Machine-learning estimates, not calculations

Q: What does ML-r2SCAN+rVV10 give for R-3m NaInSe2(10-14) on P-4m2 AlInAs2(112) [zincblende (110)]?
A: The W_sep is 0.6 J m⁻².

Q: What does ML-r2SCAN+rVV10 give for a film of lithium zinc nitride (110) on tetragonal barium titanate (110)?
A: The W_sep is 1.22 J m⁻².

Q: What does ML-r2SCAN+rVV10 give for a film of zirconium monotelluride (11-20) on vanadium (110)?
A: The W_sep is 2.83 J m⁻².

Q: What does ML-r2SCAN+rVV10 give for a film of Ir3Si (001) on triclinic HZO (001) [baddeleyite (001)] (remark: this method failed a lab check: work of separation)?
A: The W_sep is 1.87 J m⁻².